{"formula": "RhLa4Se3", "sg": "Cmmm", "xc": "ML-r²SCAN+rVV10", "heat of formation [eV atom⁻¹]": -1.86}
{"formula": "Ga4Mg3PdSr2", "sg": "P-4m2", "xc": "ML-r2SCAN", "heat of formation [eV atom⁻¹]": -0.41}